Properties predicted by machine learning for real and hypothetical materials.

With ML-r²SCAN, we obtain for La2PtAu3Si4 (space group P-4m2) a width of the hyperbolic frequency range of 0.000 eV.

With ML-r²SCAN, we obtain for ScZr<sub>2</sub>Pd<sub>3</sub> (space group P4/mmm) a width of the hyperbolic frequency range of 0.000 eV.

Calculations on PtCuCo4 (space group C2/m) with ML-r²SCAN yield a width of the hyperbolic frequency range of 0.000 eV.

Calculations on Zr<sub>5</sub>Ge<sub>3</sub>Te (space group P6<sub>3</sub>/mcm) with ML-r²SCAN yield a width of the hyperbolic frequency range of 0.000 eV.

With ML-r²SCAN, we obtain for Sn<sub>6</sub>Ru<sub>2</sub>Ag (space group Immm) a width of the hyperbolic frequency range of 0.000 eV.

With ML-r2SCAN+rVV10, we obtain for Ba<sub>3</sub>Zr<sub>2</sub>N<sub>2</sub> (space group P2<sub>1</sub>/m) a width of the hyperbolic frequency range of 0.000 eV.

Calculations on Mg12Zr4Ti9Ni2Pd3 (space group P2/m) with ML-r²SCAN yield a width of the hyperbolic frequency range of 0.000 eV.

With ML-r²SCAN, we obtain for Ag<sub>6</sub>AuIn (space group R-3) a width of the hyperbolic frequency range of 0.000 eV.

Calculations on Hf3Si5 (space group P-62m) with ML-r²SCAN yield a width of the hyperbolic frequency range of 0.000 eV.

Calculations on TiSn (space group Cmcm) with ML-r²SCAN yield a width of the hyperbolic frequency range of 0.000 eV.

With ML-r²SCAN, we obtain for Y<sub>4</sub>BiS<sub>2</sub> (space group Cmcm) a width of the hyperbolic frequency range of 0.000 eV.

Calculations on Ca<sub>3</sub>Fe<sub>2</sub>P<sub>3</sub> (space group Cmcm) with ML-r²SCAN yield a width of the hyperbolic frequency range of 0.001 eV.

Calculations on Y3AgSn4Rh2Au2 (space group Pmn21) with ML-r²SCAN yield a width of the hyperbolic frequency range of 0.000 eV.

With ML-r²SCAN, we obtain for BaZnInAg<sub>2</sub> (space group Imm2) a width of the hyperbolic frequency range of 0.000 eV.

With ML-r²SCAN, we obtain for YRhGe<sub>2</sub> (space group Immm) a width of the hyperbolic frequency range of 0.000 eV.

With ML-r2SCAN+rVV10, we obtain for La<sub>4</sub>SiGe<sub>5</sub>Bi<sub>2</sub>Te<sub>10</sub> (space group Fmmm) a width of the hyperbolic frequency range of 0.061 eV.

Calculations on La<sub>3</sub>Y<sub>2</sub>Al<sub>3</sub> (space group Cmcm) with ML-r²SCAN yield a width of the hyperbolic frequency range of 0.000 eV.

Calculations on Ca<sub>2</sub>Mg<sub>3</sub>Si<sub>2</sub> (space group C2/m) with ML-r²SCAN yield a width of the hyperbolic frequency range of 0.000 eV.

Calculations on Hg11Tl (space group P6/mmm) with ML-r²SCAN yield a width of the hyperbolic frequency range of 0.000 eV.

With ML-r²SCAN, we obtain for BaNi2Pt2 (space group I4/mmm) a width of the hyperbolic frequency range of 0.000 eV.

With ML-r²SCAN, we obtain for Ba<sub>2</sub>In<sub>3</sub>Ge (space group Cm) a width of the hyperbolic frequency range of 0.000 eV.

Calculations on Ca<sub>2</sub>PtZn<sub>16</sub> (space group R3m) with ML-r²SCAN yield a width of the hyperbolic frequency range of 0.000 eV.

With ML-r²SCAN, we obtain for Ca<sub>6</sub>Y<sub>9</sub>Mg<sub>7</sub>Pd<sub>8</sub> (space group R-3m) a width of the hyperbolic frequency range of 0.000 eV.

Calculations on Mg<sub>4</sub>Ag<sub>3</sub>In (space group P4/mmm) with ML-r²SCAN yield a width of the hyperbolic frequency range of 0.000 eV.